Estimated by a model fitted to DFT

## zinc-blende AlAs [F-43m], V_As defect with Li occupying one Al site as its nearest neighbour
estimated HSE06 results
binding energy (positive if they attract) (Li_Al(-2) + v_As(0) → Li_Al–v_As(-2)): 1.11 eV

## beta-Ga2O3 [C2/m], Cu on Ga's site next to interstitial Ga
ML-estimated HSE06 results
remark: shallow levels aren't counted
CBM-referenced depth of ε(+3/+2): 3.94 eV